Surrogate-model predictions

With surrogate r²SCAN+rVV10, we obtain for a hexagonal Pt2Si3(10-10)/cubic ZrRh3(100) junction a work of separation per unit area of 4.3 J m⁻². Calculations on a hexagonal close-packed Os(0001)/B2 YbIn(100) junction with surrogate r²SCAN+rVV10 yield a work of separation per unit area of 3.2 J m⁻². Calculations on Fm-3m Cs2PbCl6(110) on Pm-3m TlCl(110) with surrogate r²SCAN+rVV10 yield a work of separation per unit area of 0.2 J m⁻². Calculations on a tetragonal CaMoO4(001)/t-HfO2(100) junction with surrogate r²SCAN+rVV10 yield a work of separation per unit area of 0.9 J m⁻². Calculations on Pnnm CrB4(001) on Pnnm FeAs2(010) with surrogate r²SCAN+rVV10 (remark: this method failed a lab check: work of separation) yield a work of separation per unit area of 2.6 J m⁻². With surrogate r²SCAN+rVV10, we obtain for a rhombohedral Ti8C5(01-12)/body-centered cubic Mo(100) junction a work of separation per unit area of 5.7 J m⁻². Calculations on a cubic NbC(100)/hexagonal InN(10-10) junction with surrogate r²SCAN+rVV10 (remark: this method failed a lab check: work of separation) yield a work of separation per unit area of 1.8 J m⁻². Calculations on a cubic HgF2(111)/wurtz-stannite AgCd2GaS4(010) junction with surrogate r²SCAN+rVV10 yield a work of separation per unit area of 1.1 J m⁻². Calculations on a B2 LiTl(110)/fcc Cu(100) junction with surrogate r²SCAN+rVV10 yield a work of separation per unit area of 2.1 J m⁻². With surrogate r²SCAN+rVV10, we obtain for a hexagonal Nd(0001)/cubic GaP(111)B junction (remark: this method failed a lab check: work of separation) a work of separation per unit area of 2.8 J m⁻². With surrogate r²SCAN+rVV10, we obtain for Al(001)/N-terminated tungsten carbide-type TaN(10−12) (remark: this method has passed no lab check, and failed one on pairs that react) an interface separation energy of 2.6 J m⁻². With surrogate r²SCAN+rVV10, we obtain for a hexagonal La(0001)/rhombohedral MgTiO3(0001) junction (remark: this method failed a lab check: work of separation) a work of separation per unit area of 1.7 J m⁻². With surrogate r²SCAN+rVV10, we obtain for a body-centered cubic Mo(110)/rhombohedral Zr3O(0001) junction a work of separation per unit area of 4.6 J m⁻². Calculations on Pm-3m SrZrO3(110) on P42/mnm GeO2(110) with surrogate r²SCAN+rVV10 yield a work of separation per unit area of 1.2 J m⁻². With surrogate r²SCAN+rVV10, we obtain for K(110)/Mo-terminated Mo3Si(001) (remark: this method has passed no lab check, and failed one on pairs that react) an interface separation energy of 1 J m⁻². With surrogate r²SCAN+rVV10, we obtain for a cubic BaSnO3(100)/tetragonal CdSnP2(100) junction a work of separation per unit area of 1 J m⁻². With surrogate r²SCAN+rVV10, we obtain for a body-centered cubic Mo(110)/orthorhombic LaGaO3(100) junction (remark: this method failed a lab check: work of separation) a work of separation per unit area of 2.5 J m⁻². With surrogate r²SCAN+rVV10, we obtain for a cubic CoAl(110)/rhombohedral Sb2TeSe2(0001) junction (remark: this method failed a lab check: work of separation) a work of separation per unit area of 1.2 J m⁻². Calculations on P-3m1 ZrTe2(0001) on P-3m1 Zr5Te6(10-10) with surrogate r²SCAN+rVV10 yield a work of separation per unit area of 0.3 J m⁻². With surrogate r²SCAN+rVV10, we obtain for a MgCu2-type NdPt2(110)/orthorhombic CaSnO3(100) junction (remark: this method failed a lab check: work of separation) a work of separation per unit area of 2.5 J m⁻². Calculations on Pm-3m TmTl(110) on P6422 TaSi2(0001) with surrogate r²SCAN+rVV10 yield a work of separation per unit area of 2.6 J m⁻². Calculations on a trigonal ZrTe2(0001)/tetragonal BaS3(101) junction with surrogate r²SCAN+rVV10 (remark: this method failed a lab check: work of separation) yield a work of separation per unit area of 0.3 J m⁻². Calculations on Rh(111)/N-terminated Ta2N(11−21) with surrogate r²SCAN+rVV10 (remark: this method has passed no lab check, and failed one on pairs that react) yield an interface separation energy of 3.5 J m⁻². Calculations on a monoclinic CuNbO3(021)/trigonal BaMg2P2(10-11) junction with surrogate r²SCAN+rVV10 yield a work of separation per unit area of 1.2 J m⁻².